These calculated values have been blurred a little, so none is exact

approximate DFT (r2SCAN) gives tungsten hopping between interstitial positions in monoclinic hafnium zirconate in Pc (ordered ferroelectric, q=+6) (remark: r2SCAN's barrier changed by -1.08 eV from the smaller supercell to the larger, so it may not be converged in the cell's size; In r2SCAN a form with the displaced host atom further from the guest, or the host further rearranged, lies up to 0.8 eV below the lowest compact form; The r2SCAN search in 96 sites also met a path whose top is at only about 2.0 eV) a migration barrier (along [0 0 1]) of 2.35 eV.
approximate hybrid DFT (HSE06) predicts that a W_Mo-V_S pair in 2H-moly disulfide has a transition level above valence band (0/-1) of 0.6 eV.